Machine-learning estimates, not calculations

Interstitially diffusing Br in charge state +3 in HfO2 (P21/c) (monoclinic) was studied in ML-predicted r2SCAN, where its migration barrier equals 2.27 eV. Manganese substituting for aluminum paired with a missing nitrogen atom in wurtzite AlN was studied in estimated HSE06, where its binding energy (positive if they attract) (Mn_Al(+1) + v_N(+2) → Mn_Al–v_N(+3)) equals 0.35 eV. Within estimated HSE06, Si on C's site next to a vacancy of C in 4H-SiC is found to have a binding energy (positive if they attract) (Si_C(0) + v_C(0) → Si_C–v_C(0)) of 1.21 eV. An As atom occupying a N site next to F at a N site in wurtzite GaN (P63mc) was studied in estimated HSE06 (remark: shallow levels aren't counted), where its +2/0 level relative to the VBM equals 2.37 eV. Vacancy-mediated Ca diffusion in BN (F-43m) (zinc-blende, on B's site, paired with a vacancy of B, charge -4) was studied in ML-HSE06, where its kinetic barrier to long-range diffusion equals 3.6 eV. A H_i interstitial beside interstitial Cu in Hf0.5Zr0.5O2 in hafnia's polar orthorhombic form, with Hf and Zr in alternate (001) planes was studied in ML-estimated HSE06 (remark: shallow levels aren't counted), where its 0/-2 transition level relative to the CBM (downward) equals 0.69 eV. The 1NN complex of W substituting for Ga with a vacancy left by a missing Ga atom in zinc-blende GaAs was studied in surrogate HSE06, where its binding energy (positive if they attract) (Fermi level at the conduction band's bottom) equals 0.68 eV. An iron interstitial beside a Cr_i interstitial in silicon was studied in ML-predicted HSE06 (remark: shallow levels aren't counted), where its transition level for +2/+1 relative to the VBM equals 0.43 eV. Within ML-predicted HSE06, Ag occupying one Al site in the first coordination shell of the Re_Al substitutional defect in α-Al2O3 is found to have a pair binding energy (Ag_Al(0) + Re_Al(+2) → Ag_Al–Re_Al(+2)) of 1.88 eV. The S_O-Be_i complex in monoclinic ZrO2 was studied in surrogate HSE06, where its binding energy (attraction positive) for S_O(0) + Be_i(-2) → S_O–Be_i(-2) equals 0.48 eV.